Machine-learning estimates, not calculations

## beta-Ga2O3 (C2/m), interstitial Na atom in the first coordination shell of one Fe atom in place of a host Ga atom
ML-HSE06 results
complex binding energy, Fe_Ga(-1) + Na_i(+1) → Fe_Ga–Na_i(0): 0.67 eV

## α-Al2O3, As on the Al sublattice next to the V_O defect
estimated HSE06 results
neutral-state association energy: 1.84 eV

## polar orthorhombic HfO2 (Pca21), Fe_Hf-Sc_Hf pair
ML-predicted HSE06 results
energy lowering upon pairing, Fe_Hf(+1) + Sc_Hf(0) → Fe_Hf–Sc_Hf(+1): 0.32 eV

## zinc-blende GaAs, nearest-neighbour pair of In substituting for Ga and C on the As sublattice
ML-HSE06 results
neutral-state association energy: 0.07 eV

## BAs, Ca substituting B and migrating via a B vacancy, q = -4, zinc-blende
ML-predicted r2SCAN results
migration enthalpy: 3.84 eV

## 4H-silicon carbide, In-on-C substitution neighboring a vanadium-on-Si substitution
ML-predicted HSE06 results
remark: shallow levels aren't counted
trap level E$_t$ − E$_v$ (0/-1): 2.14 eV

## rutile SnO2, Sb on Sn's site next to interstitial Be
surrogate HSE06 results
binding energy evaluated at the valence band's top: -0.77 eV

## orthorhombic Si2N2O, Cd substituting for Si adjacent to one Cl atom in place of a host N atom
estimated HSE06 results
remark: shallow levels aren't counted
transition level above valence band (0/-2): 4.84 eV

## In2O3 (Ia-3), C migration by the interstitial mechanism, bixbyite, charge +4
estimated HSE06 results
energy barrier for diffusion (excluding formation): 1.82 eV

## CaF2 (Fm-3m), diffusing Si interstitials [+4], fluorite-type
ML-estimated r2SCAN results
kinetic barrier to long-range diffusion: 2.4 eV

## c-Si, missing Si atom beside a Ba atom occupying a Si site
estimated HSE06 results
remark: shallow levels aren't counted
thermodynamic 0/-1 level above the valence band: 0.79 eV

## α-quartz SiO2, complex of As at an O site and Se in place of one O atom
ML-estimated HSE06 results
remark: shallow levels aren't counted
distance of the +1/0 level below the conduction band: 4.47 eV

## hexagonal La2O3, one K atom in place of a host La atom next to the V_La defect
estimated HSE06 results
remark: shallow levels aren't counted
0/-1 level, VBM-referenced: 1.05 eV

## wurtzite AlN, Re on Al's site next to interstitial K
surrogate HSE06 results
binding energy (attraction positive) for Re_Al(0) + K_i(+1) → Re_Al–K_i(+1): 0.39 eV

## m-ZrO2, O at a site normally held by Zr in the first coordination shell of substitutional Se on the O site
surrogate HSE06 results
fixed-charge binding energy for O_Zr(-3) + Se_O(0) → O_Zr–Se_O(-3): 1.98 eV

## InGaZnO4 (P2/m), nearest-neighbor pair of Ta at an In site and S replacing an O atom, an ordered alloy
estimated HSE06 results
association energy for S_O(0) + Ta_In(+2) → S_O–Ta_In(+2): -0.14 eV

## β-Si3N4, complex of a single Sr atom replacing Si and Ga substituting for N at nearest-neighbour separation
ML-estimated HSE06 results
reaction energy gain for Ga_N(+2) + Sr_Si(0) → Ga_N–Sr_Si(+2): 4.53 eV

## CdTe, In interstitial in charge state +3, zinc-blende
ML-estimated r2SCAN results
migration barrier: 1.05 eV

## Hf0.5Zr0.5O2 in hafnia's polar orthorhombic form, with Hf and Zr in alternate (001) planes, Al_Hf-Zn_Hf complex
ML-predicted HSE06 results
binding energy evaluated at the host's own trapped hole's level: 0.99 eV

## 2H-MoS2, nearest-neighbour configuration of the F_S substitutional defect and Mg at a site normally held by Mo
ML-HSE06 results
binding energy (positive if they attract) (F_S(+1) + Mg_Mo(-1) → F_S–Mg_Mo(0)): 1.84 eV

## bixbyite Y2O3, Cu_i interstitial beside nitrogen substituting for oxygen
ML-estimated HSE06 results
remark: shallow levels aren't counted
+6/+5 level relative to the VBM: 0.7 eV

## wurtzite BeO (P63mc), Ga atom occupying a Be site paired with substitutional Zn on the Be sublattice
ML-HSE06 results
neutral binding energy: 0.22 eV

## BN (P63/mmc), Cl(N) diffusing via V(N) [+3], hexagonal
ML-HSE06 results
energy barrier for diffusion (excluding formation): 5.3 eV

## Cu2O (Pn-3m), gallium at a copper site next to indium on the copper site
surrogate HSE06 results
pair binding energy for a Fermi level at the valence band's top: -0.99 eV

## anatase TiO2 (I41/amd), In on Ti's site next to interstitial Cl
ML-predicted HSE06 results
binding energy when E_F lies at the host's own trapped hole's level: 0.36 eV

## wurtzite GaN, Be interstitial paired with interstitial H
ML-predicted HSE06 results
remark: shallow levels aren't counted
thermodynamic +3/+1 level above the valence band: 1.44 eV

## Sc2O3, Fe in interstitial configuration, q = +3, bixbyite
surrogate HSE06 results
diffusion barrier: 1.53 eV

## zinc-blende GaP, Nb at a site normally held by Ga paired with the Si-on-Ga substitution at nearest-neighbour distance
estimated HSE06 results
binding energy (positive if they attract) (Nb_Ga(+2) + Si_Ga(+1) → Nb_Ga–Si_Ga(+3)): -0.66 eV

## InP (F-43m), Al migration by the interstitial mechanism, zinc-blende, charge +3
ML-predicted HSE06 results
migration enthalpy: 1.48 eV